# Estimates from a network trained on simulations for real and hypothetical materials (not simulated directly)

a-Mg0.43Si0.34Y0.17Al0.06O0.728N0.485 by an ML model of a learned potential -> mass density 3.4 g cm⁻³
Sn16PoS31 (space group Pm) by ML-r2SCAN -> electronic contribution to the dielectric constant from r2SCAN 7.3
N2C3 (0 1 0) surface (space group C2/m, No. 12) by ML-r2SCAN -> valence band maximum below the vacuum level 7.4 eV
Sr4Cu3O7 (space group Imm2) by ML-r2SCAN+U -> K0 111 GPa